Estimated by a model fitted to DFT

hexagonal Co(0001) grown on hexagonal AuSn(10-10) by surrogate r2SCAN+rVV10 → work per unit area to separate the interface into two free surfaces 2.3 J/m^2
cubic HfC(100) grown on cubic antiperovskite K3OI(100) by surrogate r2SCAN+rVV10 (remark: this method failed a lab check: work of separation) → work per unit area to separate the interface into two free surfaces 1 J/m^2
film of Be(0001) on VB(111) (CrB type) by surrogate r2SCAN+rVV10 (remark: this method has passed no lab check, and failed one on pairs that react) → reversible work per unit area to separate the interface into two free surfaces 4.33 J/m^2
rhombohedral MoS2(0001) grown on rhombohedral LaAlO3(0001) by surrogate r2SCAN+rVV10 → work per unit area to separate the interface into two free surfaces 0.38 J/m^2
Fd-3m Ge(111) on R-3m RbHoO2(0001) by surrogate r2SCAN+rVV10 → work per unit area to separate the interface into two free surfaces 0.44 J/m^2
orthorhombic CuSe2(010) grown on brownmillerite Ca2Al2O5(010) by surrogate r2SCAN+rVV10 (remark: this method failed a lab check: work of separation) → work per unit area to separate the interface into two free surfaces 0.84 J/m^2
rhombohedral B13C2(01-12) grown on orthorhombic SnWO4(010) by surrogate r2SCAN+rVV10 (remark: this method failed a lab check: work of separation) → work per unit area to separate the interface into two free surfaces 2.34 J/m^2
hexagonal ZnO(0001)A grown on trigonal MgBr2(0001) by surrogate r2SCAN+rVV10 → work per unit area to separate the interface into two free surfaces 0.61 J/m^2
P63/mmc Ti2GaC(0001) on Pm-3m FeRh(100) by surrogate r2SCAN+rVV10 → work per unit area to separate the interface into two free surfaces 4.27 J/m^2
film of Cu3Au(111) on HfO2(101) (tetragonal zirconia structure) by surrogate r2SCAN+rVV10 (remark: this method failed a lab check: a work of adhesion's change between two substrates) → reversible work per unit area to separate the interface into two free surfaces 0.83 J/m^2
I41md TaAs(001) on Pbcn Mo2C(111) by surrogate r2SCAN+rVV10 → work per unit area to separate the interface into two free surfaces 4.55 J/m^2
tetragonal AlInAs2(001) [zincblende (100)] grown on tetragonal LaCuOS(001) by surrogate r2SCAN+rVV10 → work per unit area to separate the interface into two free surfaces 1.69 J/m^2
P6/mmm CoSn(10-10) on F-43m GaSb(111)A by surrogate r2SCAN+rVV10 (remark: this method failed a lab check: work of separation) → work per unit area to separate the interface into two free surfaces 1.37 J/m^2
6H SiC(0001)B grown on rhombohedral B6As(0001) by surrogate r2SCAN+rVV10 → work per unit area to separate the interface into two free surfaces 5.22 J/m^2
hexagonal YCu5(11-21) grown on 3R-CuCrO2(11-20) by surrogate r2SCAN+rVV10 (remark: this method failed a lab check: work of separation) → work per unit area to separate the interface into two free surfaces 2.22 J/m^2
tetragonal SrS2(001) grown on SiC(100) [F-43m] by surrogate r2SCAN+rVV10 → work per unit area to separate the interface into two free surfaces 3.87 J/m^2